Estimates from a network trained on simulations for known or invented materials:

ML-DFT-HSE06 predicts that Mg at the Na position in Na6NCl3 [Ibca] (remark: further charges may be stable) has a transition level above valence band (+1/0) of 2.26 eV.